Wherever a method is named below, the value is a machine-learned estimate of what it would give, not a calculation or measurement. Some random noise has been added.

The interfacial dopant segregation energy that ML-estimated r²SCAN assigns to tin occupying one Si site at the buried interface of ZrB12-covered Si (110) (remark: an idealized interface) is about 0.1 eV.
If ML-estimated r²SCAN is used for selenium at a site normally held by Si at the interface of Si (111) with an overlayer of Au3Zn (remark: an idealized interface), the resulting bulk-to-interface segregation energy is -1.6 eV.
ML-estimated r²SCAN | tellurium at a site normally held by Ge where Hf5Si3 meets Ge (100) (remark: an idealized interface) | dopant segregation energy | about -2.40 eV
Question: For an interstitial vanadium atom at the interface of Si (110) with an overlayer of PdSi (remark: an idealized interface), what is the best-site segregation energy in ML-estimated r²SCAN? Answer: about -1.8 eV.
Based on ML-estimated r²SCAN, the solute segregation energy (energy with the dopant at its preferred interface site less that with it in the semiconductor) for a single ruthenium interstitial where a-Sc0.6La0.4O1.5 meets Si (100) (remark: an idealized interface; a learned potential made the glass) is estimated at -0.36 eV.
We report the ML-estimated r²SCAN bulk-to-interface transfer energy (dopant energy at the best interface site minus that in the semiconductor) for an interstitial tungsten atom at an interface site in the a-Al2O3/Si (100) stack (remark: an idealized interface; a learned potential made the glass) as about 0.4 eV.
Note that the ML-estimated r²SCAN best-site segregation energy (interface minus semiconductor interior) for one zirconium atom in an interstitial position at the interface of Si (100) with an overlayer of V3Ir (remark: an idealized interface) is about -3.5 eV.
Method: ML-estimated r²SCAN; property: interfacial dopant segregation energy; structure: an extra palladium atom between lattice sites at an interface site in the Nb2Se (relaxed from COD 2106860)/Si (100) stack (remark: an idealized interface); value: -0.49 eV.
The entry for the BaGe6/Si (100) heterointerface hosting a single aluminum interstitial (remark: an idealized interface) records the ML-estimated r²SCAN segregation energy (best interface site versus semiconductor bulk, negative values favour pile-up) as -3.06 eV.
In the ML-estimated r²SCAN description of a single phosphorus atom replacing Si placed at the WB-on-Si (100) interface (remark: an idealized interface), the interface segregation energy (lowest-energy interface site minus semiconductor bulk site) is -0.83 eV.
